orthorhombic Ba1 O10 Pr2 Ti3 (space group Cmcm) | ML-DFT (r2SCAN) | ΔE(VB1–VB2) 0.00 eV
rhombohedral Ba3 Na1 Nb1 O6 (space group R-3c) | ML-DFT (r2SCAN) | ΔE(VB1–VB2) 0.00 eV
orthorhombic As1 Co3 Ga1 Si1 Ta3 (space group C222) | ML-DFT (r2SCAN) | ΔE(VB1–VB2) 0.00 eV
monoclinic Mg1 O4 Y2 (space group C2/m) | ML-DFT (r2SCAN) | ΔE(VB1–VB2) 0.15 eV
α-lutetium disilicate | ML-DFT (r2SCAN) | ΔE(VB1–VB2) 0.02 eV
tetragonal Be1 Ge1 Sb2 (space group I-42d) | ML-DFT (r2SCAN) | ΔE(VB1–VB2) 0.00 eV
Sn4Te11At12Pb7 (space group P2/m) | ML-r2SCAN+rVV10 | ΔE(VB1–VB2) 0.10 eV
triclinic Br1 H15 N13 O7 (space group P1) | ML-r2SCAN+rVV10 | ΔE(VB1–VB2) 0.31 eV